These calculated values have been blurred a little, so none is exact.

For substitutional Sb on the N site at the Al0.25Ga0.75N/GaN(0001) interface (impurity sheet density 2.85×10¹⁴ cm⁻²), the site energy when replacing nitrogen in the second atomic layer of GaN, with the main interface site taken as zero at the approximate HSE level of theory is about -0.01 eV.
Applied to the complex formed by an Al-for-Ga substitution and a S-for-O substitution in beta-gallia (C2/m) (remark: the host may rearrange around Al_Ga–S_O(+4)), approximate HSE gives the metastable (4+/3+) transition level above the valence band as about 1.86 eV.
The value we adopt for the approximate HSE binding energy E_b (neutral defects, positive if bound) of P on Si's site next to P on Si's site in zinc-blende SiGe (F-43m, an ordered alloy) (remark: P_Si–P_Si can rearrange into a lower defect; P_Si(+1) can rearrange into a lower defect) is -0.17 eV.
Note that the approximate r²SCAN impurity energy at the interface relative to the Ge interior for O in an interfacial interstitial site of the Ge-on-Si(110) heterostructure (impurity sheet density 1.59×10¹⁴ cm⁻²) is about -1.6 eV.
For the impurity energy at the interface relative to the Si interior for Te incorporated on Ge or Si sites at the boundary between the Si0.5Ge0.5 layer and the underlying Si(111) (impurity sheet density 1.95×10¹⁴ cm⁻²) (remark: the alloy is an ordered stand-in), the approximate r²SCAN value is -0.01 eV.
At the approximate r²SCAN+rVV10 with HSE06 band edges level, the valence band discontinuity ΔE_v (positive if higher in the film) for a film of tetragonal SnO(001) on hexagonal ZnO(11-20) is 1.3 eV.
Approximate HSE segregation energy from bulk InP for Mg in place of Ga or In at the interface of In0.5Ga0.5As on InP(001) (1.43×10¹⁴ per cm²): about -0.18 eV.
The short answer is that the approximate r²SCAN (VASP, relaxed) change in electron Schottky barrier height for substitutional Sb on Si site 10 (4 Ti and 2 Si neighbors) in the film of the amorphous Ti0.50Si0.50/Si contact (sample 18) is 0.06 eV.
According to approximate r²SCAN, the solute energy difference (germanium interior minus silicon interior) for Cl in an interfacial interstitial site of the Ge-on-Si(111) heterostructure (impurity sheet density 1.95×10¹⁴ cm⁻²) (remark: another sort of site lies lower) equals about -0.38 eV.
For the Al2O3/HfTi interface (remark: a learned potential made the glass), the work of separation W_sep without relaxation at the approximate r²SCAN level of theory is about 4.0 J/m².
